Estimates from a network trained on simulations for possibly hypothetical materials

amorphous 58.2HfO2–26.6Ta2O5–15.2TiO2 (mol%); ML-r2SCAN with HSE06's shift (remark: a learned potential made the glass; this method failed a lab check); predicted Tauc gap 4.51 eV
InAlAs (In fraction 0.5625)/AlAsSb (Sb fraction 0.875) heterojunction on a (001) InP substrate; ML-HSE06 + SOC (remark: this method failed a lab check); valence band offset ΔEv (positive if lower in the second layer) -0.61 eV
AgMo2SbO8 (C2/m, no. 12); ML-r2SCAN+rVV10 (remark: without LO-TO splitting); top zone-centre optical mode 921 cm^-1
CaMg5Bi4 (P-3m1, no. 164), (0001) surface; ML-r2SCAN+rVV10; valence band maximum below the vacuum level 4.01 eV
Mo3H15C6N3F19 (P2_1, no. 4); ML-r2SCAN+rVV10; hole effective mass mp* 31.8 m₀
Nb3Sb on amorphous HfSiO4; ML-r²SCAN (remark: a learned potential made the glass); rigid work of separation 0.65 J m-2
LaB6 deposited on ZnTe(110); ML-r2SCAN with HSE06 band edges (remark: this method failed a lab check); n-type Schottky barrier 1.04 eV
HgCo2O4 (Fd-3m, no. 227); ML-r2SCAN+U and HSE06; ε(0) 11.8